Estimates, from a fitted model

For each compound: ML-estimated E_g [electron volts]; ML-estimated melting point [K]; ML-estimated bulk modulus B [GPa]; ML-estimated Debye temperature Θ_D [K]; ML-estimated thermal conductivity [W/(m K)]
ZnIn$_{2}$TeS$_{3}$, 2.30 1276 39.0 226 1.97
As$_{2}$CaCoO$_{7}$, 3.31 1387 78 412 2.62
Cu$_{2}$GeTeS$_{2}$, 1.17 981 69 271 1.78
bismuth selenochloride (BiSeCl), 1.52 804 30.0 149 0.98
Zn$_{2}$S$_{3}$O$_{8}$, 5.06 765 36.1 328 1.91
CeSm$_{2}$In$_{9}$S$_{18}$, 1.19 1355 69 273 0.88
CsScSnS$_{4}$, 2.24 1261 27.4 212 1.01
ZnTl$_{4}$I$_{6}$, 2.99 637 15.0 101 0.304
La0.54Yb0.46H3, 1.68 1135 60 350 3.26
Ni$_{3}$Gd$_{2}$(PS$_{4}$)$_{4}$, 1.97 1152 38.7 269 2.08
Sn$_{0.5}$Ge$_{0.5}$S, 1.37 919 39.6 240 1.09
Al$_{0.07}$BiLa$_{0.93}$OS$_{2}$ (P4/nmm), 1.03 1429 66 225 1.68
LiLa$_{3}$Co$_{2}$O$_{8}$, 1.52 1894 138 420 2.87
Ag$_{2}$HgGeSe$_{4}$, 0.95 986 47.0 163 0.433
MgMn3O7, 1.56 1595 102 513 5.6
ZnTeS$_{4}$, 2.02 776 24.9 226 1.31
Ru$_{0.82}$Ir$_{0.18}$O$_{2}$, 0.49 1721 283 520 29.0
Li2CoSn3Se8, 1.03 899 33.9 202 0.90
Si$_{2}$Te$_{4}$Br$_{2}$O$_{11}$, 4.10 905 34.7 268 1.90
Cs$_{4}$K$_{2}$Y$_{2}$InCl$_{15}$, 5.48 966 16.9 174 0.51
Al9Ga4Br3O27, 5.20 1453 86 499 3.51
Be$_{1.92}$Cd$_{0.08}$SeS, 3.86 1952 93 488 17.0
Bi$_{2}$Te$_{0.93}$Se$_{2.07}$, 0.24 945 42.0 175 1.00
Sc$_{3}$VO$_{7}$, 3.06 1947 142 566 2.72